Read every value below as a machine-learned estimate of what the stated method would give, not as a calculation or measurement. Some random noise has been added.

ML-DFT (r2SCAN) work of separation for the Ta (110)/BeO (11-20) boundary decorated with P at 0.94 monolayer coverage (remark: not checked against measurements): about 0.15 J/m^2.
Next is the RuAl (110)/polar orthorhombic hafnia-structured HfO₂ (210) boundary decorated with 3.5 atoms/nm² of N (remark: this method failed a lab check: a work of adhesion's change between two substrates), where ML-r2SCAN+rVV10 puts the relaxed separation work at about 1.5 J/m^2.
For reference, the ML-r2SCAN+rVV10 relaxed film-substrate work of separation for TiN (001) on polar orthorhombic hafnia-structured ZrO₂ (100) with Cl at a dose of 3.1e14 cm^-2 between them (remark: this method failed a lab check: a work of adhesion's change between two substrates) is 0.77 J/m^2.
Density functional theory with ML-DFT (r2SCAN) puts the work of separation (relaxed, with the impurity staying on whichever surface gives the lower energy) for the Cu (111)/baddeleyite-structured HfO₂ (-111) junction incorporating a sheet density of 4.6e14 H atoms per cm² (remark: not checked against measurements) at 0.5 J/m^2.
We consider Rh (111) deposited over H at an areal density of 4.1 nm^-2 on BeAl₂O₄ (100) (remark: this method failed a lab check: a work of adhesion's change between two substrates), for which the ML-r2SCAN+rVV10 relaxed separation work (lower of the values for leaving the impurity on the film or on the substrate) is 1.7 J/m^2.
With ML-r2SCAN+rVV10, the work of separation after relaxation for the Cu (111)/Hf-terminated HfB₂ (0001) interface after the addition of an amount of Mn equivalent to 0.62 ML (remark: this method has passed no lab check, and failed one on pairs that react) is 3.5 J/m^2.
The entry for Ag (111) on OsB₂ (210) with B at 2.5 atoms per nm² between them (remark: this method has passed no lab check, and failed one on pairs that react) records the ML-r2SCAN+rVV10 work of separation (relaxed, with the impurity staying on whichever surface gives the lower energy) as 1.9 J/m^2.
ML-r2SCAN+rVV10 | a film of Cu₃Au (111) on IrO₂ (110) with a sheet density of 1.0e15 S atoms per cm² at the interface (remark: this method has passed no lab check, and failed one on pairs that react) | relaxed work of separation | 1.5 J/m^2
Turning to a layer of Au (111) on a substrate of NbC (110) with 12.1 atoms of Mg per square nanometre sandwiched between them (remark: not checked against measurements), the ML-DFT (r2SCAN) relaxed film-substrate work of separation amounts to 2.9 J/m^2.
